CaLaPd2As2 (P-3m1) by ML-r2SCAN -> hydrostatic bulk modulus 82 GPa
NPSe2Y4 (P2/m) by ML-r2SCAN -> hydrostatic bulk modulus 97 GPa